- Zn18Si8PtAu in P6_3mc: ML-r2SCAN second-order elastic constant C11 161 GPa
- Cr6Ga2Ni3Ru7Rh in P2/m: ML-r2SCAN θ_CW -527 K
- B6AgAl in P4/mmm: ML-r2SCAN C_abs/V of a small sphere in water (400–700 nm) 14.0 μm²/μm³
- Y3RhC4 in Immm: ML-r2SCAN second-order elastic constant C11 250 GPa
- Ca3Al2Sn2 in Immm: ML-r2SCAN transverse sound velocity 2.98 km s⁻¹
- TiN(001) on a CaWO4(001) (scheelite structure) substrate: ML-r2SCAN+rVV10 (remark: this method failed a lab check) W_ad (capped at 2γ_metal) 0.71 J/m2
- GaAs–InAlP (In content 93.75%) heterointerface, pseudomorphic on InAs0.6875P0.3125(001): ML-HSE06 + SOC predicted band gap of GaAs 0.364 eV
- Rb2NaAlH6 in R-3m: ML-r2SCAN shifted to the HSE06 gap predicted absorption edge offset above E_g 1.169 eV
- ditungsten nitride in Pbcn: ML-r2SCAN bulk-to-shear modulus ratio 2.44
- MgRh4NiGa2 in P4/mmm: ML-r2SCAN v_F,rms 5.48 ×10⁵ m/s
- Sr2B2O5 in P21/c, at 300 K: ML-r2SCAN percentage contribution of four-phonon processes to the scattering of heat-carrying phonons 13.6
- BaCr10S16 in P-1, (010) face, from the bulk band edges: ML-r2SCAN+rVV10 electron affinity (EA) 4.75 eV
- Y2Ag2Se3Te in P312: ML-r2SCAN largest shear piezoelectric modulus d 8.0 pC/N
- Ca3In2Si3 in Cmcm: ML-r2SCAN density of electronic states at ε_F 0.349 per eV per atom
- Ba2O(SO4) in C2/m: ML-GW (G₀W₀@r2SCAN) predicted minimum direct band gap 6.02 eV
- Ca2Pd4Ru3Ge in Pnma: ML-r2SCAN plasmonic figure of merit −ε′/ε″ at 633 nm 0.23
- ZnU2O6 in P321, at a temperature of 300 K: ML-r2SCAN percentage contribution of four-phonon processes to the scattering of heat-carrying phonons 6.1
- Ru3Tl2 in P6_3/mmc: ML-r2SCAN ρλ 15.9 ×10⁻¹⁶ Ω m²
- Cmcm TiSi2(010) on Pmc2_1 ScAlN2(010) [wurtzite (10-10)]: ML-r2SCAN+rVV10 shortest interfacial contact distance 1.95 Å
- TlGeCl7 in P2: ML-r2SCAN highest LO phonon frequency at Γ 394 cm⁻¹
- Si5Ag3As3Pd3 in Cm: ML-r2SCAN+rVV10 compressional wave velocity 4.67 km s⁻¹
- LiCuZn in Imma: ML-r2SCAN fraction of daylight transmitted by a 10-nm-thick film 43.6 %
- Ba5SrOs7Pt7Rh14 in Cm: ML-r2SCAN degree of transport spin polarisation 10 %
- Sr8Mg16Cu3Ge9Sb3F in Pmmn: ML-r2SCAN imaginary part of the dielectric constant due to interband transitions at 2 eV 13.2
- CsNH2 in P2_1/m: ML-r2SCAN+rVV10 shifted to the HSE06 gap birefringence value (Δn) at λ = 589 nm 0.062
- Ca4V6O19 in I23: ML-r2SCAN refractive index n 2.19
- C12H16BN6NaS3 in P-1: ML-r2SCAN+rVV10 second-order elastic constant C13 9 GPa
- FrNaBi2O4 in C2: ML-r2SCAN shifted to the HSE06 gap ideal solar cell efficiency for a 0.5 μm thick absorber with direct absorption only 1.3 %
- La11Se12S4 in C2/m: ML-r2SCAN imaginary part of the dielectric constant at a wavelength of 633 nm 0.5
- Sc4Bi3As in Cmmm: ML-r2SCAN+rVV10 smallest principal value of unscreened ħω_p 2.33 eV
- CdIn4P4Se in R3m, Sn substituting for In: ML-HSE06 (remark: further charges may be stable) donor ionization energy (+/0) 0.00 eV
- Ca2Zn3Ga2 in C2/m: ML-r2SCAN bare conduction-electron plasma energy E_p 4.96 eV